Machine-learning estimates, not calculations

Task: estimate the ML-HSE result for a complex of a substitutional sulfur impurity and a potassium interstitial in C [Fd$\bar{3}$m] (remark: shallow levels aren't counted).
Answer: transition level below conduction band (+1/0) 1.76 eV

Task: estimate the surrogate HSE result for a complex of carbon incorporated on the aluminum sublattice and titanium incorporated on the aluminum sublattice in wurtzite AlN (remark: shallow levels aren't counted).
Answer: transition level below conduction band (-1/-2) 0.91 eV

Task: estimate the surrogate HSE result for Ag on Hf's site next to interstitial Cu in monoclinic HfO2 [P21/c] (remark: shallow levels aren't counted).
Answer: transition level below conduction band (-2/-4) 0.21 eV

Task: estimate the ML-estimated HSE result for a complex of silicon incorporated on the oxygen sublattice and a copper interstitial in α-Al$_{2}$O$_{3}$ [R$\bar{3}$c] (remark: shallow levels aren't counted).
Answer: transition level below conduction band (0/-1) 3.37 eV